rhombohedral Ga4Ni3P2O14 (space group R3) | ML-r2SCAN+U (remark: without LO-TO splitting) | maximum zone-center phonon frequency (no LO-TO splitting): 997 cm^-1
Ca4K3F12 (space group Im-3) | ML-r²SCAN (remark: without LO-TO splitting) | maximum zone-center phonon frequency (no LO-TO splitting): 420 cm^-1
monoclinic Ba3ZnIrO6 (space group C2/c) | ML-PBEsol+U (remark: without LO-TO splitting) | maximum zone-center phonon frequency (no LO-TO splitting): 616 cm^-1
monoclinic HfH2P3O10·2H2O (space group P2/c) | ML-r2SCAN+U+rVV10 (remark: without LO-TO splitting) | maximum zone-center phonon frequency (no LO-TO splitting): 3530 cm^-1